Surrogate-model predictions

formula	case	functional	remark	result
3C-carborundum	indium-vacancy pair (In$_{\mathrm{C}}$–V$_{\mathrm{Si}}$)	ML-estimated HSE	shallow levels aren't counted	E$_{CBM}$ - E(+2/+1) 2.14 eV
α-gallium(III) nitride	gallium-lithium pair (Ga$_{\mathrm{i}}$–Li$_{\mathrm{i}}$)	ML-predicted HSE	shallow levels aren't counted	E$_{CBM}$ - E(+4/+2) 1.66 eV